# Approximate values from a learned model for materials that may not exist

- ZnHfF$_6$ (zinc hafnium fluoride) [R$\bar{3}$]: ML-HSE06 Δn 0.01
- Hg$_4$Ga$_4$MgTe$_6$S$_5$ [I$\bar{4}$]: ML-r²SCAN and r²SCAN+rVV10 Δn 0.05
- CuMoO$_3$ (copper molybdenum oxide) [R$\bar{3}$]: ML-HSE06 Δn 0.79
- RbSiIO$_6$ [P312]: ML-HSE06 Δn 0.20
- RbLi2O3H3 [P1]: ML-r²SCAN, of the electrons alone, at long wavelengths Δn 0.02
- K7H4PdBr5 [Cmc21]: ML-HSE06 Δn 0.03
- NaSbO$_3$ [P4/mbm]: ML-r²SCAN, of the electrons alone, at long wavelengths Δn 0.03
- In$_5$ScF$_8$ (indium scandium fluoride) [I$\bar{4}$]: ML-HSE06 Δn 0.06
- CdZrO$_3$ (cadmium zirconium oxide) [R3c]: ML-r²SCAN, of the electrons alone, at long wavelengths Δn 0.04
- Ag$_3$AsO$_4$ [C2/c]: ML-HSE06 Δn 0.04
- CoNi2O4 [I41/amd]: ML-HSE06, on the structure from r²SCAN+U, of the electrons alone, at long wavelengths Δn 0.12
- Lu$_2$AuCrO$_6$ (lutetium gold chromium oxide) [I$\bar{4}$3m]: ML-HSE06, on the structure from r²SCAN+U, of the electrons alone, at long wavelengths Δn 0.06
- NiMgTe$_2$O$_8$ [P1]: ML-r²SCANh, of the electrons alone, at long wavelengths Δn 0.15
- La2SiMoO8 [I-4]: ML-r2SCAN Δn 0.04
- RaB$_2$F$_8$ [Cmme]: ML-r2SCAN Δn 0.01
- Sr$_3$NiO$_4$ (strontium nickel oxide) [R3c]: ML-HSE06, on the structure from r²SCAN, of the electrons alone, at long wavelengths Δn 0.05
- AgCuIn$_4$Cl$_3$F$_3$ [C2]: ML-r²SCAN and r²SCAN+rVV10 Δn 0.26
- KCd2InSe4 [Cmmm]: ML-r²SCAN, of the electrons alone, at long wavelengths Δn 0.28
- Cu$_2$Li$_2$PS$_6$N [R3m]: ML-HSE06 Δn 0.19
- Na3AlP2 [Ibam]: ML-r2SCAN Δn 0.23
- Li3MnTeO6 [C2]: ML-r²SCAN+U and HSE06 Δn 0.23
- Mg$_2$ZnO$_3$ (magnesium zinc oxide) [C2/c]: ML-HSE06 Δn 0.02
- Sr$_5$Y$_2$F$_{16}$ (strontium yttrium fluoride) [Ccce]: ML-HSE06 Δn 0.01
- Ga$_2$ZnGeN$_4$ [I$\bar{4}$2m]: ML-HSE06 Δn 0.01